Machine-learning estimates, not calculations

| compound | method | remark | work of separation [J m⁻²] |
|---|---|---|---|
| monoclinic Ni3Sn4(001)/tetragonal WB(112) stack | surrogate r²SCAN+rVV10 | - | 2.7 |
| Sr(111) on YVO4(100) (zircon structure) | surrogate r²SCAN+rVV10 | this method failed a lab check: a work of adhesion's change between two substrates | 1.3 |
| cubic HfIr3(100)/cubic LiCl(100) stack | surrogate r²SCAN+rVV10 | this method failed a lab check: work of separation | 0.7 |
| Cmcm BaPd(010) on Fddd RuGa2(010) | surrogate r²SCAN+rVV10 | this method failed a lab check: work of separation | 1.7 |
| tetragonal SnO2(101)/monoclinic SrGa4O7(100) stack | surrogate r²SCAN+rVV10 | - | 2 |
| tetragonal ZnF2(110)/orthorhombic Ag2GeS3(110) stack | surrogate r²SCAN+rVV10 | - | 0.6 |
| P42/mmc PtS(101) on Fm-3m MnS(100) | surrogate r²SCAN+rVV10 | - | 1.1 |
| trigonal BaMg2Sb2(0001)/TiO2(101) [P42/mnm] stack | surrogate r²SCAN+rVV10 | - | 0.9 |
| cubic ErMg(100)/trigonal CaCd2As2(0001) stack | surrogate r²SCAN+rVV10 | this method failed a lab check: work of separation | 2 |
| tetragonal Sr2Nb5O9(001)/tetragonal Mo3B2(201) stack | surrogate r²SCAN+rVV10 | - | 1.7 |
| P21/c Pd7Se2(001) on Cmcm Pd3Te2(010) | surrogate r²SCAN+rVV10 | - | 2.2 |
| orthorhombic TiB(001)/rhombohedral RbLuSe2(10-14) stack | surrogate r²SCAN+rVV10 | this method failed a lab check: work of separation | 1.2 |
| hexagonal Zr5Si3(10-10)/hexagonal Nb2AlC(0001) stack | surrogate r²SCAN+rVV10 | - | 4.7 |
| hexagonal Co(0001)/hexagonal ZrTe(10-11) stack | surrogate r²SCAN+rVV10 | - | 3 |
| orthorhombic PtGe2(110)/cubic SrHg(100) stack | surrogate r²SCAN+rVV10 | - | 2.1 |
| bismite-structured Bi2O3(010)/Mo(110) interface | surrogate r²SCAN+rVV10 | this method failed a lab check: a work of adhesion's change between two substrates | 1.5 |